Predictions of a model fitted to DFT for real and hypothetical materials (not calculations)

BaZnSnF6 (space group P3) by ML-r2SCAN meta-GGA => electron effective mass 0.94 mₑ
InMoBO3N (space group P3), neutral N-site vacancy (VN), N-rich by ML-r2SCAN meta-GGA => formation energy 6.34 eV